These calculated values have been blurred a little, so none is exact

{"compound": "hexagonal GaN", "system": "Sc-on-Ga substitution paired with a Ge-on-Ga substitution (Sc_Ga–Ge_Ga)", "method": "approximate DFT-HSE06", "E_bind (Ge_Ga⁺ + Sc_Ga⁰ → (Ge_Ga-Sc_Ga)⁺, positive = bound) [eV]": 0.32}
{"compound": "Si-I", "system": "Si interstitial paired with a substitutional As dopant (Si_i–As_Si)", "method": "approximate DFT-HSE06", "remark": "As_Si–Si_i(-1) has rearranged away from the named sites", "E_bind (As_Si⁺ + Si_i⁻ + e⁻ → (As_Si-Si_i)⁻, positive = bound) [eV]": 1.37}
{"compound": "baddeleyite-type HfO2", "system": "W-on-Hf substitution paired with a Mg-on-Hf substitution (W_Hf–Mg_Hf)", "method": "approximate DFT-HSE06", "E_bind (Mg_Hf²⁻ + W_Hf⁺ → (Mg_Hf-W_Hf)⁻, positive = bound) [eV]": 0.93}
{"compound": "wurtzite AlN", "space_group": "P6_3mc, No. 186", "system": "Li-on-Al substitution paired with a Li-on-Al substitution (Li_Al–Li_Al)", "method": "approximate DFT-HSE06", "remark": "Li_Al–Li_Al can rearrange into a lower defect", "E_bind (Li_Al⁻ + Li_Al⁰ → (Li_Al-Li_Al)⁻, positive = bound) [eV]": 0.41}
{"compound": "4H-SiC", "system": "S-on-C substitution paired with a N-on-C substitution (S_C–N_C)", "method": "approximate DFT-HSE06", "E_bind (N_C⁺ + S_C²⁺ → (N_C-S_C)³⁺, positive = bound) [eV]": -0.71}